ML estimates for materials that may not exist (not calculations):

Ca3SnO (space group Pm-3m), point defect Mn_{Ca}, at the defect's most favorable μ limit by ML-r²SCAN+rVV10 with HSE06 band edges (remark: further charges may be stable) -> formation energy with Fermi level in mid gap 1.20 eV
TlLuO3 (space group Pnma) by ML-HSE06 -> formation energy -2.09 eV per atom
Y6Cu5Ga (space group Cmmm) by ML-r2SCAN -> formation energy -0.29 eV per atom
glassy scandium titanium oxide (Sc0.69Ti0.31O1.655) by ML-r²SCAN+rVV10 (remark: a learned potential made the glass) -> density 3.90 g/cm³
BaSrSiZrO6 (space group F-43m) by ML-r2SCAN -> electronic permittivity by r2SCAN 4.18
Al3AsSe3 (space group R3m), (01-18) surface, from the bulk band edges by ML-r²SCAN+rVV10 -> ionization potential 5.85 eV
In3GeO6 (space group R-3) by ML-r2SCAN -> shear modulus 57 GPa
Sr18NiTi6Zr2O36 (space group Fmmm) by ML-r2SCAN (remark: without LO-TO splitting) -> highest zone-center phonon frequency 809 cm⁻¹
crystalline Zr3MoC4 on amorphous ZrO2 with 4.5 O/nm² between them by ML-r2SCAN (remark: a learned potential made the glass) -> unrelaxed work of separation 3.86 J/m²
SrGeO3/LaAl0.75Sc0.25O3 on SrTiO3(001) by an ML model of a dielectric-dependent hybrid with spin–orbit coupling (remark: this method failed a lab check) -> hole barrier from the first layer into the second -0.01 eV
Ca4P2O(001) [I4/mmm] deposited on ZnAl2Se4(100) [I-4] by ML-r²SCAN+rVV10 with HSE06 band edges -> valence offset (film less substrate) 2.50 eV
Hf4RuCu (space group P4/mmm), (110) surface by ML-r2SCAN -> surface energy 2.05 J/m²
TlHg3Cl7 (space group C2/m) by ML-HSE06+D3 -> estimated band gap 3.58 eV
ScN(100) [Fm-3m]/Ho(10-11) [P63/mmc] interface by ML-r²SCAN+rVV10 (remark: this method failed a lab check) -> work of separation 2.04 J/m²
SrCaTi4O8 (space group P-1) by ML-HSE06 -> electronic permittivity 4.73
F-43m SiC(110) on P-3m1 La2O3(0001) by ML-r²SCAN+rVV10 with HSE06 band edges -> valence offset (film less substrate) 1.74 eV
CaPuF6 (space group Fm-3m), neutral point defect V_{F}, F-rich chemical potentials by ML-r2SCAN -> formation energy 5.06 eV
Sr10Gd2AuO10 (space group I4/mmm) by ML-r2SCAN -> plasma frequency 1.81 eV
Ca2CuZn2AsP2 (space group P63mc), point defect V_{P} by ML-DD-RSH-CAM (remark: further charges may be stable) -> transition level above valence band (0/-1) 0.59 eV
Ba3CaCrCuMo2F21 (space group C2/c) by ML-r²SCAN+U -> estimated band gap 0.93 eV
C10H9I3N2 (space group P41) by ML-r²SCAN+rVV10 -> shear modulus 4.76 GPa
glassy S-As-Si (11 at.% As and 5 at.% Si, balance S) by ML-HSE06 (remark: a learned potential made the glass) -> estimated gap without tail states 3.12 eV
ZnSnAs2(101) [I-42d] covered by MoO2(100) [P42/mnm] by ML-r²SCAN+rVV10 with HSE06 band edges (remark: this method failed a lab check) -> electron barrier 0.52 eV
SrCeGe2O7 (space group C2), (10-1) surface, from the bulk band edges by ML-r²SCAN+U -> ionization potential 7.46 eV